Predictions of a model fitted to DFT for real and hypothetical materials (not calculations)

Calculations on nickel containing dissolved fluorine at 500 kelvin with ML-r²SCAN yield an intergranular segregation free energy of -1.47 eV.

Calculations on the (015) surface of NdMg2TaMo7Au2 (Imm2) with an ML model of the study of adsorption in HSE06+D4 (starting from r2SCAN's structures) yield an energy change on fluorine adsorption using the HSE06 hybrid functional with Grimme's D4 dispersion of -2.47 eV.

With ML-r²SCAN, we obtain for DyMoO4Cl(001) surface (P-1, No. 2) (remark: 4f levels left out) an ionization potential of 8.50 eV.

Calculations on UO2(C2O4)·3H2O (P21/c, No. 14) with ML-r2SCAN+rVV10 yield a bulk modulus of 27.5 GPa.